Machine-learning estimates, not calculations

R-3m NaInS2(10-14) on Pm-3m CsHgF3(110) by ML-estimated r2SCAN+rVV10 -> interface separation energy 0.79 J m⁻²
SiGe(110) (F-43m)/ZnSnO3(11-20) (R3c) by ML-estimated r2SCAN+rVV10 -> interface separation energy 1.97 J m⁻²
AgMg(110) on MoSi2(110) (molybdenum disilicide structure) by ML-estimated r2SCAN+rVV10 (remark: this method has passed no lab check, and failed one on pairs that react) -> work of interfacial separation per unit area 2.2 J m⁻²
HfTe2(0001) (P-3m1)/CoSi2(111) (Fm-3m) by ML-estimated r2SCAN+rVV10 -> interface separation energy 0.52 J m⁻²
AgMg(110)–orthorhombic perovskite-structured LaInO3(100) interface by ML-estimated r2SCAN+rVV10 (remark: this method failed a lab check: a work of adhesion's change between two substrates) -> work of interfacial separation per unit area 1.64 J m⁻²
Pt3Ge(101) (I4/mcm)/Au(100) (Fm-3m) by ML-estimated r2SCAN+rVV10 -> interface separation energy 2.76 J m⁻²
P42/mnm IrO2(100) on P2/c Lu2WO6(101) by ML-estimated r2SCAN+rVV10 (remark: this method failed a lab check: work of separation) -> interface separation energy 2.51 J m⁻²
NiTe2(0001) (P-3m1)/Ho(0001) (P6_3/mmc) by ML-estimated r2SCAN+rVV10 -> interface separation energy 2.5 J m⁻²